# A fitted model's guesses for known or invented materials (not calculations)

* CuAu2Zn3 (Cmmm, orthorhombic): ML-r²SCAN ΔEf -0.17 eV atom⁻¹
* cadmium silicon phosphide (Cmce, orthorhombic), N on the Si site: ML-r²SCAN with HSE06 band edges (remark: further charges may be stable) trap level Et − Ev (0/+1) 0.80 eV
* cubic SiGe(110)/orthorhombic La2TiO5(001) interface: ML-r²SCAN+rVV10 with HSE06 band edges VBO (SiGe − La2TiO5) 3.72 eV
* Mn3Ta–a-HfO2 interface: ML-r²SCAN (remark: a learned potential made the glass) ideal work of separation with unrelaxed surfaces 3.14 J/m2
* UMn2Zn2 (I4/mmm, tetragonal): ML-r²SCAN predicted electronic band gap 0.00 eV
* hexagonal Zr3Al3C5(0001)/hexagonal AlN(10-10) interface: ML-r²SCAN+rVV10 with HSE06 band edges (remark: this method failed a lab check) Schottky barrier to the conduction band 2.47 eV
* Cu11Ni2Mn7Ge10O40 (R-3m): ML-r²SCANh predicted electronic band gap 1.26 eV
* TiMoRu2 (100) (Fm-3m, cubic): ML-RPBE H adsorption energy (RPBE) -0.60 eV
* GdTiGe (P42/nmc, tetragonal): ML-PBEsol ρ(300 K) 65 μΩ cm
* Lu2BeO4 (C2/m, monoclinic): ML-r²SCAN orientation-averaged linear expansion coefficient α(300 K) 7.6 ppm/°C
* Sr3ScIn2Ga2Sb7 (110) (Cmc21, orthorhombic): an ML model of the study of adsorption in HSE06+D4 (starting from r²SCAN+rVV10's structures) energy change on sulfur adsorption using the HSE06 hybrid functional with Grimme's D4 dispersion -1.13 eV
* NiGeF4 (Pmn21): ML-r²SCAN+U me* 6.9 m_0